Surrogate-model predictions

Calculations on fcc copper(100) with a monoclinic niobium diantimonide (20-1) overlayer with ML-r2SCAN+rVV10 yield a work per unit area to separate the interface into two free surfaces of 2.1 J/m².